Estimated by a model fitted to DFT

P6/mmm titanium diboride (10-11)/P-3m1 magnesium iodide (0001) interface
functional: ML-r2SCAN+rVV10
remark: this method failed a lab check: work of separation
work per unit area to separate the interface into two free surfaces: 0.33 J m-2

Pm-3m PrCd(110)/I-42d copper indium sulfide (103) interface
functional: ML-r2SCAN+rVV10
remark: this method failed a lab check: work of separation
work per unit area to separate the interface into two free surfaces: 2.15 J m-2

Im-3m tungsten(110)/I4_1/a CaZnF4(101) interface
functional: ML-r2SCAN+rVV10
remark: this method failed a lab check: work of separation
work per unit area to separate the interface into two free surfaces: 1.43 J m-2

Pm-3m ScRh3(111)/P2_13 rhodium silicide (111) interface
functional: ML-r2SCAN+rVV10
work per unit area to separate the interface into two free surfaces: 3.98 J m-2

P4/mbm rubidium tetrafluoroaluminate (100)/Pmn2_1 Cu2MgSiS4(010) interface
functional: ML-r2SCAN+rVV10
work per unit area to separate the interface into two free surfaces: 0.32 J m-2

Pnma sodium magnesium fluoride (001)/F-43m cadmium selenide (110) interface
functional: ML-r2SCAN+rVV10
work per unit area to separate the interface into two free surfaces: 0.35 J m-2

Fm-3m silver bromide (100)/I4/mmm lanthanum oxytelluride (102) interface
functional: ML-r2SCAN+rVV10
work per unit area to separate the interface into two free surfaces: 0.73 J m-2

I4_1/amd zirconium silicate (110)/P-4m2 CdZnTe2(112) [zincblende (110)] interface
functional: ML-r2SCAN+rVV10
work per unit area to separate the interface into two free surfaces: 0.53 J m-2

Fd-3m LiZn(110)/R-3m HgIn(01-12) interface
functional: ML-r2SCAN+rVV10
work per unit area to separate the interface into two free surfaces: 1.56 J m-2

Im-3m lithium(110)/P6_3mc gallium nitride (11-20) interface
functional: ML-r2SCAN+rVV10
remark: this method failed a lab check: work of separation
work per unit area to separate the interface into two free surfaces: 1.83 J m-2

P4/mmm CoPt(001) on R3m NiS(02-21)
functional: ML-r2SCAN+rVV10
work per unit area to separate the interface into two free surfaces: 3.19 J m-2

Fddd scandium(III) selenide (001)/Fm-3m cadmium fluoride (110) interface
functional: ML-r2SCAN+rVV10
work per unit area to separate the interface into two free surfaces: 1.38 J m-2

Fm-3m rhodium(111)/Pbam Ti9Se2(010) interface
functional: ML-r2SCAN+rVV10
work per unit area to separate the interface into two free surfaces: 3.92 J m-2

Fm-3m zirconium carbide (100)/Fm-3m magnesium silicide (110) interface
functional: ML-r2SCAN+rVV10
remark: this method failed a lab check: work of separation
work per unit area to separate the interface into two free surfaces: 1.57 J m-2

Fm-3m Al(100) on P63/mmc Mg(10-11)
functional: ML-r2SCAN+rVV10
work per unit area to separate the interface into two free surfaces: 1.59 J m-2

aluminum(111)/lanthanum indate (100) (orthorhombic perovskite structure)
functional: ML-r2SCAN+rVV10
remark: this method failed a lab check: a work of adhesion's change between two substrates
reversible work per unit area to separate the interface into two free surfaces: 1.62 J m-2

I4/mcm Cr5B3(001)/P4_2/n Zr3Ge(100) interface
functional: ML-r2SCAN+rVV10
work per unit area to separate the interface into two free surfaces: 4.41 J m-2

I41md NbAs(001) on R-3m KErTe2(10-11)
functional: ML-r2SCAN+rVV10
remark: this method failed a lab check: work of separation
work per unit area to separate the interface into two free surfaces: 1.13 J m-2

Pm-3m LiTl(111)/Fm-3m palladium(100) interface
functional: ML-r2SCAN+rVV10
work per unit area to separate the interface into two free surfaces: 2.96 J m-2

I4/mcm Ta2Ni(110)/I4/mcm ditantalum boride (211) interface
functional: ML-r2SCAN+rVV10
work per unit area to separate the interface into two free surfaces: 5.4 J m-2

C2/m gallium oxide (100)/F-43m LiAlGe(110) interface
functional: ML-r2SCAN+rVV10
work per unit area to separate the interface into two free surfaces: 1.24 J m-2

Im-3m molybdenum(100)/R-3 barium hexafluorostannate (11-20) interface
functional: ML-r2SCAN+rVV10
remark: this method failed a lab check: work of separation
work per unit area to separate the interface into two free surfaces: 1.23 J m-2

P-6m2 tantalum nitride (10-10)/Pm-3m LiTl(100) interface
functional: ML-r2SCAN+rVV10
work per unit area to separate the interface into two free surfaces: 1.74 J m-2

I41/amd Sn(100) on P21/c ZrO2(11-1)
functional: ML-r2SCAN+rVV10
remark: this method failed a lab check: work of separation
work per unit area to separate the interface into two free surfaces: 0.53 J m-2